Within ML-r2SCAN+rVV10, P63/mmc Er(10-10) on P63/mmc CuAlO2(10-10) (remark: this method failed a lab check) is found to have an ideal work of separation (W_sep) of 2.2 J m-2.
CrFeLi2O16Se4 (space group P-1) was studied in ML-DFT (r2SCAN), where its estimated band gap equals 0.7 eV.